We used a machine-learned model to estimate what the named method would give for every value below; these are not calculations or measurements. Some random noise has been added.

In the case of the vacancy-dopant cluster BiMg3V in Si (remark: all defects neutral), the total vacancy-dopant binding energy from ML-predicted HSE06 is 6.6 eV.
The ML-predicted HSE06 functional places the stepwise interstitial binding energy for a single Ru interstitial trapped by a vacancy whose nearest neighbours include four C in silicon (remark: all defects neutral) at 1.3 eV.
In ML-predicted HSE06, the total complex binding energy (summed formation energies of the neutral constituents minus that of the neutral cluster) associated with the vacancy-dopant cluster Ga4V in silicon is 5.1 eV.
Note that the ML-predicted HSE06 neutral complex binding energy for SiGe (F-43m) with a single Li interstitial sitting right next to vanadium substituting for Si is 1.11 eV.
We consider germanium with Nb occupying one Ge site sitting right next to one Na atom in place of a host Ge atom (remark: all defects neutral), for which the ML-predicted HSE06 pair binding energy is 2.84 eV.
Within the ML-predicted HSE06 approximation, the interstitial-to-cluster binding energy for Zn at an interstitial site trapped by a vacancy decorated with four Bi on adjacent substitutional sites in Si (Fd-3m) (remark: all defects neutral) takes the value 1.7 eV.
Turning to one Ba atom in place of a host Ge atom adjacent to an interstitial Ru atom in germanium, the ML-predicted HSE06 pair binding energy (energy of the isolated neutral defects minus that of the neutral pair) amounts to 2.61 eV.
As for the first-neighbour pair formed by C at a site normally held by Si and an extra Pd atom between lattice sites in SiGe, ordered as zinc blende (the real alloy is random), the binding energy (neutral pair relative to its separate neutral parts, positive if bound) with ML-predicted HSE06 comes out at 0.1 eV.
As for a complex of substitutional Si and one Pd atom in place of a host Ge atom at nearest-neighbour separation in Ge (Fd-3m), the neutral-state binding energy with ML-predicted HSE06 comes out at 0.4 eV.
Within the ML-predicted HSE06 approximation, the interstitial trapping energy for the Fe_i defect added to a complex of one vacancy and one Sn on adjoining lattice sites in Si (remark: all defects neutral) takes the value 2.7 eV.
The ML-predicted HSE06 value of the pair binding energy for the first-neighbour pair formed by vanadium occupying one Si site and one B atom in place of a host Si atom in Si (remark: all defects neutral) is 2.0 eV.
Note on Si with a substitutional Sr atom sitting right next to an extra Ag atom between lattice sites: binding energy (energy released when two neutral defects form a neutral pair) with ML-predicted HSE06 is 2.8 eV.
We report the ML-predicted HSE06 complex binding energy (sum of the two neutral formation energies minus that of the neutral pair) for the C-on-Ge substitution as a nearest neighbour of one Cu atom in an interstitial position in SiGe, ordered as zinc blende (the real alloy is random) as 0.0 eV.
Note that the ML-predicted HSE06 neutral complex binding energy for a defect pair in SiGe with Mn at a site normally held by Ge next to S occupying one Si site is 2.1 eV.
According to ML-predicted HSE06, the binding energy (cost of moving the two defects far apart, all species neutral) for a pair of adjacent defects in germanium comprising the Al interstitial and an extra Zn atom between lattice sites equals 1.16 eV.
Turning to the first-neighbour pair formed by interstitial Mo and the Al_i defect in Ge (Fd-3m), the ML-predicted HSE06 binding energy (drop in energy from two distant neutral defects to one neutral pair) amounts to about 1.4 eV.
According to ML-predicted HSE06, the pair binding strength (energy by which the neutral pair lies below its separate neutral constituents) for the first-neighbour pair formed by an extra Ag atom between lattice sites and the Sc interstitial in silicon equals 1.2 eV.
Checked the ML-predicted HSE06 neutral-interstitial binding energy for the As2V complex in silicon with an interstitial O atom attached and got 2.5 eV.
